Machine-learning estimates for real and hypothetical materials (not first-principles results).

With ML-r2SCAN+U, we obtain for KRb2CeI6 (potassium rubidium cerium iodide) (R3, rhombohedral) an estimated bandgap of 2.2 eV.

With ML-r2SCAN+rVV10, we obtain for discandium trisulfide (C2/m, monoclinic) an estimated bandgap of 1.3 eV.

Calculations on LiY2Sn6 (Cmmm) with ML-r2SCAN yield an estimated bandgap of 0.0 eV.

Calculations on Eu8Mg2Cr4P4C9 (Pmm2) with ML-r2SCAN yield an estimated bandgap of 0.0 eV.

Calculations on LiLaZnO2(SO4) (Pnma, orthorhombic) with ML-PBEsol yield an estimated bandgap of 3.8 eV.

Calculations on NaNbS2 (sodium niobium sulfide) (R-3m, rhombohedral) with ML-r2SCAN yield an estimated bandgap of 0.0 eV.

Calculations on intermetallic Nd5Er9Pt6 (P2_1/m, monoclinic) with ML-r2SCAN (remark: 4f levels left out) yield an estimated bandgap of 0.0 eV.

Calculations on Ca3Pd4Al2 (C2/m) with ML-r2SCAN yield an estimated bandgap of 0.0 eV.

Calculations on HgIn3SnP5 (mercury indium tin phosphide) (C2/c, monoclinic) with ML-r2SCAN+rVV10 yield an estimated bandgap of 0.4 eV.

With ML-r2SCAN, we obtain for Ba13Ca2Mg2Si4Os2 (R3m, rhombohedral) an estimated bandgap of 0.0 eV.

Calculations on Y2ScAl6ZnPt5 (P63/mmc) with ML-r2SCAN yield an estimated bandgap of 0.0 eV.

Calculations on intermetallic CaY4Pd5 (P4/mmm, tetragonal) with ML-r2SCAN yield an estimated bandgap of 0.0 eV.

Calculations on LiMg3DyO5 (lithium magnesium dysprosium oxide) (Cm, monoclinic) with ML-r2SCAN+U (remark: 4f levels left out) yield an estimated bandgap of 4.8 eV.

With ML-r2SCAN, we obtain for intermetallic Ta16Al24Ir7Rh (C2/m, monoclinic) an estimated bandgap of 0.0 eV.

With ML-r2SCAN, we obtain for intermetallic Ni4ZnAl3 (R-3m, rhombohedral) an estimated bandgap of 0.0 eV.

Calculations on intermetallic CoZr3Pt2 (P2/m, monoclinic) with ML-r2SCAN yield an estimated bandgap of 0.0 eV.

With ML-MS2, we obtain for NaY2BiAl2Ti2O12 (P1, triclinic) an estimated bandgap of 2.8 eV.

With ML-r2SCAN, we obtain for Ti2CuRhSi2 (P-62m) an estimated bandgap of 0.0 eV.

Calculations on LaInN2 (lanthanum indium nitride) (P4/nmm, tetragonal) with ML-r2SCAN yield an estimated bandgap of 0.5 eV.

Calculations on ordered Ca0.875Sr0.125SnO2 (P1, triclinic) with ML-r2SCANh yield an estimated bandgap of 2.2 eV.

Calculations on Ba2SiTbO5 (Ima2, orthorhombic) with ML-r2SCAN (remark: 4f levels left out) yield an estimated bandgap of 0.8 eV.

Calculations on K4Rb3Sr2U2Fe2Se12 (P212121) with ML-r2SCAN+rVV10 yield an estimated bandgap of 0.5 eV.

With ML-r2SCAN, we obtain for intermetallic Zr5Al4 (P6_3/mcm, hexagonal) an estimated bandgap of 0.0 eV.

With ML-r2SCAN+rVV10, we obtain for intermetallic SrAuBi3 (Pmn2_1, orthorhombic) an estimated bandgap of 0.0 eV.